# Output of a DFT surrogate for real and hypothetical materials

We ran ML-r2SCAN meta-GGA on the (100) surface of MnCoPtZn [F-43m] and found that its directionally averaged tensile surface stress is 2.03 N/m.
When a (30-32)-oriented surface of hexagonal CrRh₂O₅ [P-62m] is calculated with ML-r2SCAN meta-GGA, the directionally averaged tensile surface stress is 0.99 N/m.
We ran ML-r2SCAN meta-GGA on a (021)-oriented surface of triclinic SrPbOSe₂ [P-1] and found that its directionally averaged tensile surface stress is 0.08 N/m.
We ran ML-r2SCAN+U on a (131)-oriented surface of orthorhombic ordered ScTa₀.₂₅Nb₀.₇₅O₄ [Cmmm] and found that its directionally averaged tensile surface stress is 0.82 N/m.
When a (110)-oriented surface of tetragonal La₂Pt₂In [P4/mbm] is calculated with ML-r2SCAN meta-GGA, the directionally averaged tensile surface stress is 0.85 N/m.
When a (110)-oriented surface of tetragonal Ra₂Mo₅O₉ [P4/mmm] is calculated with ML-r2SCAN meta-GGA, the directionally averaged tensile surface stress is 0.70 N/m.
We ran ML-r2SCAN meta-GGA on a (001)-oriented surface of orthorhombic SnN [Pmmn] and found that its directionally averaged tensile surface stress is 0.60 N/m.
When a (011)-oriented surface of monoclinic NbReB₄ [P2₁/c] is calculated with ML-r2SCAN meta-GGA, the directionally averaged tensile surface stress is 2.63 N/m.
When a (010)-oriented surface of monoclinic Ra₃Bi₂Se₆ [C2/m] is calculated with ML-r2SCAN+rVV10, the directionally averaged tensile surface stress is 0.27 N/m.
When a (11-23)-oriented surface of rhombohedral Ba₂LaMg₉ [R-3m] is calculated with ML-r2SCAN meta-GGA, the directionally averaged tensile surface stress is 0.39 N/m.
We ran ML-r2SCAN+U on the (001) surface of BaMn2F6 [P42/mnm] and found that its directionally averaged tensile surface stress is 0.10 N/m.
When the (100) surface of ZrP2 [Pnma] is calculated with ML-r2SCAN meta-GGA, the directionally averaged tensile surface stress is 1.02 N/m.
When a (011)-oriented surface of orthorhombic ordered MgSn₀.₅Ge₀.₅PN [Pmmn] is calculated with ML-r2SCAN meta-GGA, the directionally averaged tensile surface stress is 0.43 N/m.
When a (101)-oriented surface of orthorhombic MoSiAs [Pnma] is calculated with ML-r2SCAN meta-GGA, the directionally averaged tensile surface stress is 1.46 N/m.
We ran ML-r2SCAN meta-GGA on a (110)-oriented surface of orthorhombic Sc₂SiSe [Cmcm] and found that its directionally averaged tensile surface stress is 0.90 N/m.
We ran ML-r2SCAN meta-GGA on a (001)-oriented surface of orthorhombic Pt₅U₃ [Pbam] and found that its directionally averaged tensile surface stress is 1.29 N/m.